Properties predicted by machine learning for real and hypothetical materials

With ML-DFT (r2SCAN), we obtain for AlMg4Pt3 (I4/mmm) a Re(ε) at 633 nm of -14.2.
With ML-DFT (r2SCAN), we obtain for Pt2Re2Zn (I4/mmm) an unscreened free-electron (Drude) plasma energy of 5.12 eV.
With ML-r2SCAN+U+rVV10, we obtain for Cl4MnNaTl (P2_1/m) a mh* along c of 4.3 m0.
With ML-DFT (r2SCAN), we obtain for O6SrTa4 (P4/mmm) a resistivity–mean free path product (ρλ) of 24.4 ×10⁻¹⁶ Ω m².
With ML-DFT (r2SCAN), we obtain for Mo2Pd3 (C2/m) a net magnetization of 0.000 Bohr magnetons per atom.
Calculations on Ag2CdSiTeS3 (Cm) with ML-DFT (r2SCAN) yield an energy separation ΔE to the next valence band of 0.431 eV.
With ML-GW (G₀W₀@r2SCAN), we obtain for As4B12P2S12Sr3 (C2) an estimated band gap with SOC of 2.86 eV.
Calculations on C10H18N8S2 (C2/c) with ML-r2SCAN + spin-orbit coupling yield a spin-splitting coefficient α for conduction electrons of 0.0000 eV Å.
With ML-r2SCAN+rVV10 shifted to the HSE06 gap, we obtain for ISb3Zn2 (C2/c) a refractive index in the long-wavelength limit of 3.30.
Calculations on KMnNaO2 (Cccm) with ML-r2SCAN+U shifted to the HSE06 gap yield an Abbe number Vd of 16.9.
With ML-DFT (r2SCAN), we obtain for CuAu4 (I4/mmm) a plasmonic quality factor −ε1/ε2 at 633 nm of 2.45.
With ML-DFT (r2SCAN), we obtain for Ca3GaCoSi4Pd2 (P-3m1) a net magnetization of 0.000 Bohr magnetons per atom.